Machine-learning estimates, not calculations

We ran ML-predicted DFT-HSE06 on P on Si's site next to a vacancy of C in 3C-SiC (space group F-43m) and found that its binding energy (positive if they attract) (P_Si(+1) + v_C(0) → P_Si–v_C(+1)) is 1.05 eV.

When Al on Ge's site next to interstitial K in alpha-quartz GeO2 (space group P3121) is calculated with ML-predicted DFT-HSE06, the binding energy (positive if they attract) (Al_Ge(0) + K_i(+1) → Al_Ge–K_i(+1)) is 0.45 eV.